Estimated by a model fitted to DFT

{"compound": "D022 NbGa3 (101) on top of D88 Ti5Si3 (0001)", "method": "ML-estimated r²SCAN+rVV10", "ideal work of separation (W_sep) [J/m²]": 3.35}
{"compound": "Ti (0001)/CoSi2 (110)", "method": "ML-estimated r²SCAN+rVV10", "remark": "this method has passed no lab check, and failed one on pairs that react", "separation work [J/m²]": 4.61}
{"compound": "cubic Sc3InN (100) on top of L21 Co2FeGa (100)", "method": "ML-estimated r²SCAN+rVV10", "ideal work of separation (W_sep) [J/m²]": 3.64}
{"compound": "4H SiC (11-20) on top of cubic RbI (100)", "method": "ML-estimated r²SCAN+rVV10", "ideal work of separation (W_sep) [J/m²]": 0.42}
{"compound": "P4/nmm InBi(001) on P4132 Nb3Al2C(100)", "method": "ML-estimated r²SCAN+rVV10", "ideal work of separation (W_sep) [J/m²]": 2.05}
{"compound": "orthorhombic YGe3 (010) on top of tetragonal Sr2TiO4 (001)", "method": "ML-estimated r²SCAN+rVV10", "remark": "this method failed a lab check: work of separation", "ideal work of separation (W_sep) [J/m²]": 2.21}
{"compound": "I4/m Ti5Se4(100) on P21/m Pt6Si5(001)", "method": "ML-estimated r²SCAN+rVV10", "ideal work of separation (W_sep) [J/m²]": 1.34}
{"compound": "Im-3m Cr(111) on P6222 TaGe2(0001)", "method": "ML-estimated r²SCAN+rVV10", "ideal work of separation (W_sep) [J/m²]": 3.31}
{"compound": "cubic Cu3Au (110) on top of cubic ZrO2 (110)", "method": "ML-estimated r²SCAN+rVV10", "remark": "this method failed a lab check: work of separation", "ideal work of separation (W_sep) [J/m²]": 1.87}
{"compound": "hexagonal Ta2GaC (0001) on top of cubic RuAl (100)", "method": "ML-estimated r²SCAN+rVV10", "ideal work of separation (W_sep) [J/m²]": 6.25}
{"compound": "hexagonal Zr (10-11) on top of C15 NdMg2 (111)", "method": "ML-estimated r²SCAN+rVV10", "ideal work of separation (W_sep) [J/m²]": 2.42}
{"compound": "tetragonal Ti5Si4 (001) on top of WC-type ZrTe (11-20)", "method": "ML-estimated r²SCAN+rVV10", "ideal work of separation (W_sep) [J/m²]": 2.36}
{"compound": "WC-type MoP (10-10) on top of tetragonal CoGa3 (001)", "method": "ML-estimated r²SCAN+rVV10", "ideal work of separation (W_sep) [J/m²]": 2.87}
{"compound": "monoclinic ZnWO4 (010) on top of rhombohedral NiTiO3 (10-11)", "method": "ML-estimated r²SCAN+rVV10", "ideal work of separation (W_sep) [J/m²]": 1.13}
{"compound": "cubic TmAu (110) on top of cubic ScB12 (110)", "method": "ML-estimated r²SCAN+rVV10", "ideal work of separation (W_sep) [J/m²]": 3.26}
{"compound": "P6422 TaSi2(10-11) on Cmcm CaAg(010)", "method": "ML-estimated r²SCAN+rVV10", "ideal work of separation (W_sep) [J/m²]": 1.93}
{"compound": "hcp Os (10-11) on top of cubic C (110)", "method": "ML-estimated r²SCAN+rVV10", "remark": "this method failed a lab check: work of separation", "ideal work of separation (W_sep) [J/m²]": 5.38}
{"compound": "I4/mmm TiAl3(001) on P4/mmm NbIr(110)", "method": "ML-estimated r²SCAN+rVV10", "ideal work of separation (W_sep) [J/m²]": 4.3}
{"compound": "fcc Pb (110) on top of half-Heusler NbFeSb (110)", "method": "ML-estimated r²SCAN+rVV10", "remark": "this method failed a lab check: work of separation", "ideal work of separation (W_sep) [J/m²]": 1.68}
{"compound": "orthorhombic CuTe (001) on top of rhombohedral SrCN2 (01-12)", "method": "ML-estimated r²SCAN+rVV10", "remark": "this method failed a lab check: work of separation", "ideal work of separation (W_sep) [J/m²]": 0.29}
{"compound": "Fm-3m LaBi(100) on R-3c GaF3(10-14)", "method": "ML-estimated r²SCAN+rVV10", "remark": "this method failed a lab check: work of separation", "ideal work of separation (W_sep) [J/m²]": 1.1}
{"compound": "hexagonal BaAg5 (10-10) on top of rhombohedral PdCoO2 (01-12)", "method": "ML-estimated r²SCAN+rVV10", "ideal work of separation (W_sep) [J/m²]": 1.81}
{"compound": "orthorhombic MoP2 (010) on top of WC-type ZrTe (11-20)", "method": "ML-estimated r²SCAN+rVV10", "ideal work of separation (W_sep) [J/m²]": 1.82}
{"compound": "hexagonal WC (10-10) on top of tetragonal CoSn2 (110)", "method": "ML-estimated r²SCAN+rVV10", "ideal work of separation (W_sep) [J/m²]": 2.48}